{"compound": "rhombohedral SrB2TeO6(0001) surface", "space_group": "R-3", "method": "ML-PBEsol", "ionization potential [eV]": 4.54}
{"compound": "monoclinic Gd2NiPtN6(0 0 1) surface", "space_group": "P2_1/c", "method": "ML-r2SCAN", "ionization potential [eV]": 4.20}
{"compound": "monoclinic C2O7B7Y2ICl(1 0 -2) surface", "space_group": "P2_1/c", "method": "ML-r2SCAN", "ionization potential [eV]": 5.07}
{"compound": "monoclinic Na2CeTl2Te2Se2(0 0 1) surface", "space_group": "P2", "method": "ML-r2SCAN", "ionization potential [eV]": 4.43}
{"compound": "tetragonal cadmium silicon arsenide (CdSiAs2)", "space_group": "P-42c", "system": "(1 0 1)-oriented surface", "method": "ML-r²SCAN+rVV10", "ionization potential [eV]": 4.99}
{"compound": "rhombohedral BaCa2ZnPHCl4(0001) surface", "space_group": "R-3m", "method": "ML-r2SCAN", "ionization potential [eV]": 5.50}
{"compound": "orthorhombic AgMg2GaS4(1 1 0) surface", "space_group": "Pmn2_1", "method": "ML-r2SCAN", "ionization potential [eV]": 6.17}
{"compound": "VO(SbO4)", "space_group": "Cc", "system": "(010) surface", "method": "ML-r2SCAN", "ionization potential [eV]": 8.33}
{"compound": "tetragonal ordered SrSe0.75S0.25(1 0 2) surface", "space_group": "I-42m", "method": "ML-r²SCAN+rVV10", "ionization potential [eV]": 4.67}
{"compound": "tetragonal RbLi2PTe4(1 0 3) surface", "space_group": "I-42m", "method": "ML-r²SCAN+rVV10", "ionization potential [eV]": 4.79}
{"compound": "triclinic Bi7As9O23(1 0 2) surface", "space_group": "P1", "method": "ML-r²SCAN+rVV10", "ionization potential [eV]": 5.24}
{"compound": "hexagonal perovskite Ba3MgRu2O9(10-10) surface", "method": "ML-r2SCAN", "ionization potential [eV]": 3.41}